Rough figures, taken from calculations and perturbed at random

Within approximate HSE06, the Be_B-Si_B complex in cubic BN is found to have a binding energy, neutral complex from neutral partners of 6.65 eV.

Interstitial vanadium diffusion in MoS2 in P63/mmc (bulk 2H, +2 charge state, unpaired electrons: 3) was studied in approximate DFT (r2SCAN) (remark: r2SCAN's barrier changed by -0.14 eV from the smaller supercell to the larger, so it may not be converged in the cell's size), where its migration energy in the (0 0 1) plane equals 1.35 eV.

The O vacancy and Al occupying one Ge site side by side in α-quartz GeO2 in P3121 was studied in approximate HSE06, where its binding energy evaluated at the conduction band's bottom equals -0.53 eV.

Within approximate HSE06, a single C atom replacing O and Al on the Ga sublattice side by side in β-Ga2O3 (remark: Al_Ga–C_O(+4) has rearranged away from the named sites) is found to have a stabilization energy of the pair in Al_Ga(0) + C_O(+4) → Al_Ga–C_O(+4) of -0.79 eV.

The interstitial Sb atom in charge state +1 in SnO in P4/nmm (tetragonal) was studied in approximate r2SCAN, where its migration energy (within the (0 0 1) plane) equals 0.84 eV.

A Mg atom occupying a Sc site next to a vacant Sc site in cubic Sc2O3 was studied in approximate HSE06 (remark: the host may rearrange around v_Sc(+1)), where its binding energy for Mg_Sc(-1) + v_Sc(+1) → Mg_Sc–v_Sc(0) equals 1.05 eV.

Within approximate HSE06, the Be_Ga-In_Ga pair in wurtzite GaN is found to have a (0/-1) level measured from the valence band maximum of 0.23 eV.

Cr(Rh) diffusing via V(Rh) in fcc Rh was studied in approximate r2SCAN, where its rate-limiting migration barrier (in all three dimensions) equals 1.76 eV.